{"formula": "Mg4Zn5Sn", "sg": "P4/mmm", "xc": "ML-DFT (r2SCAN)", "transverse wave speed cT [km/s]": 1.72}